Properties predicted by machine learning for materials that may not exist (not calculations)

MgBr2 (0001) [P-3m1]/CaSnO3 (0001) [R-3] by ML-r2SCAN+rVV10 with HSE06 band edges → valence band discontinuity ΔE_v (positive if higher in MgBr2) -2.2 eV
BaTiO3 (010) [Amm2]/MgTiO3 (10-14) [R-3] by ML-r2SCAN+rVV10 with HSE06 band edges → valence band discontinuity ΔE_v (positive if higher in BaTiO3) 0.6 eV
R-3c AlF3(01-12) on Pn-3m SiC2N4(111) by ML-r2SCAN+rVV10 with HSE06 band edges → valence band discontinuity ΔE_v (positive if higher in AlF3) -4.8 eV
Fm-3m YN(100) on I4/mmm La2O2Te(102) by ML-r2SCAN+rVV10 with HSE06 band edges → valence band discontinuity ΔE_v (positive if higher in YN) -0.1 eV
AlN (11-20) [P63mc]/YOF (0001) [R-3m] by ML-r2SCAN+rVV10 with HSE06 band edges → valence band discontinuity ΔE_v (positive if higher in AlN) 1.7 eV
Sr2Sn (101) [Pnma]/ZnGeN2 (100) [Pna21] by ML-r2SCAN+rVV10 with HSE06 band edges → valence band discontinuity ΔE_v (positive if higher in Sr2Sn) 1.7 eV
Na3As (0001) [P63/mmc]/Ge (111) [Fd-3m] by ML-r2SCAN+rVV10 with HSE06 band edges → valence band discontinuity ΔE_v (positive if higher in Na3As) -0.8 eV
AlAs (100) [F-43m]/NaF (100) [Fm-3m] by ML-r2SCAN+rVV10 with HSE06 band edges → valence band discontinuity ΔE_v (positive if higher in AlAs) 5.9 eV